Surrogate-model predictions

Compound & Space group & System & Theory & Remark & Result \\
\hline
wurtzite AlN & - & Ga on N's site next to Mg on Al's site & estimated HSE06 & - & charge-conserving binding energy for Ga_N(-1) + Mg_Al(-1) → Ga_N–Mg_Al(-2) -0.61 eV \\
wurtzite GaN & - & interstitial Be next to interstitial Co & ML-estimated HSE06 & - & pair binding energy at total charge +1 0.05 eV \\
monoclinic ZrO2 & - & nearest-neighbour pair of Ga substituting for Zr and the Zn-on-Zr substitution & ML-HSE06 & shallow levels aren't counted & position of the -1/-3 level above the VBM 1.71 eV \\
hexagonal La2O3 & - & Ga on the La site paired with interstitial Co & surrogate HSE06 & shallow levels aren't counted & transition level above valence band (+1/0) 4.01 eV \\
zinc-blende GaAs & - & interstitial Li with one Te atom in place of a host As atom as its nearest neighbour & ML-predicted HSE06 & - & binding energy (positive if they attract) (Fermi level at mid-gap) -0.34 eV \\
silicon & - & nearest-neighbor pair of an extra, interstitial sodium atom and a lithium interstitial & surrogate HSE06 & - & binding energy (positive if they attract) (Li_i(+1) + Na_i(+1) + 2 e⁻ → Li_i–Na_i(0)) 0 eV \\
hafnon, HfSiO4 & - & complex of La in place of one Hf atom and S replacing an O atom & surrogate HSE06 & - & binding energy associated with La_Hf(-1) + S_O(-2) → La_Hf–S_O(-3) -0.29 eV \\
α-alumina & - & Ag incorporated on the Al sublattice neighboring a vanadium interstitial & estimated HSE06 & shallow levels aren't counted & transition level above valence band (0/-1) 5.13 eV \\
bulk 2H-WS2 & - & nickel on the tungsten site paired with titanium at a tungsten site & estimated HSE06 & - & binding energy (positive if they attract) (between neutral defects) 0.13 eV \\
HfZrO4 & Pc & carbon atom occupying an oxygen site next to zinc replacing a hafnium atom, an ordered alloy & ML-estimated HSE06 & shallow levels aren't counted & 0/-4 thermodynamic level (from VBM) 3.71 eV \\
β-Ga2O3 & - & Cl_i interstitial paired with interstitial F & surrogate HSE06 & - & binding energy (positive if they attract) (Cl_i(0) + F_i(-1) → Cl_i–F_i(-1)) 0.51 eV \\
4H-SiC & - & vacancy on the C sublattice as a nearest neighbour of one Bi atom in place of a host C atom & estimated HSE06 & - & Fermi-level-dependent binding energy at the conduction band's bottom 2.4 eV \\
zinc-blende ZnS & F-43m & Ag-on-Zn substitution and the Nb_Zn substitutional defect side by side & ML-estimated HSE06 & shallow levels aren't counted & 0/-1 level relative to the VBM 2.91 eV \\
rutile SnO2 & P42/mnm & Ta replacing a Sn atom paired with interstitial C & surrogate HSE06 & - & binding energy (positive if they attract) (Ta_Sn(+1) + C_i(+4) → Ta_Sn–C_i(+5)) -1.16 eV \\
HfO2 & Pca21 & migration of interstitial P, polar orthorhombic, charge +1 & ML-estimated HSE06 & - & migration barrier 1.09 eV \\
2H-WSe2 & P63/mmc & Cl on Se's site next to interstitial Be & ML-predicted HSE06 & - & fixed-charge binding energy for Cl_Se(+1) + Be_i(+2) → Cl_Se–Be_i(+3) -0.8 eV \\